Values estimated by a neural network for known or invented materials

According to ML-DFT (r2SCAN), NiPd2 (space group I4/mmm) has a reflectance at 550 nm of 68.6 %.

At the ML-DFT (r2SCAN) level, LaCu2Zn10 (space group Fmmm) shows a reflectance at 550 nm of 69.6 %.

At the ML-DFT (r2SCAN) level, SrMn4Sb12 (space group P1) shows a reflectance at 550 nm of 57.7 %.

At the ML-DFT (r2SCAN) level, CsAuZn11 (space group C2/m) shows a reflectance at 550 nm of 72.4 %.